Machine-learning estimates, not calculations

{"formula": "I-42d MgGeP2(110) on Fm-3m Na2O(110)", "xc": "ML-estimated r2SCAN+rVV10", "work of separation [J/m²]": 1.6}
{"formula": "NiGe (210)–Ir (111) interface", "xc": "ML-estimated r2SCAN+rVV10", "remark": "this method has passed no lab check, and failed one on pairs that react", "work of separation [J/m²]": 3.4}
{"formula": "NaTl-type LiGa (110)/tetragonal AgGaS2 (101)", "xc": "ML-estimated r2SCAN+rVV10", "remark": "this method failed a lab check: work of separation", "work of separation [J/m²]": 1.29}
{"formula": "I4/mcm Hf2Si(101) on P63/mmc Ti2AlC(0001)", "xc": "ML-estimated r2SCAN+rVV10", "work of separation [J/m²]": 3.83}